Properties predicted by machine learning for real and hypothetical materials (not first-principles results)

[ML-DFT-r2SCAN] Ca-Pd-Bi compound CaPdBi2 [#87] (remark: without LO-TO splitting): top zone-centre optical mode = 174 cm⁻¹
[ML-DFT-r2SCAN] yttrium rhodium oxide YRhO3 [#62] (remark: without LO-TO splitting): top zone-centre optical mode = 622 cm⁻¹
[ML-HSEsol] cobalt indium arsenide Co2InAs3 [#5] (remark: without LO-TO splitting): top zone-centre optical mode = 306 cm⁻¹
[ML-r²SCAN+U] La3Fe2O10 [C2/m] (remark: without LO-TO splitting): top zone-centre optical mode = 699 cm⁻¹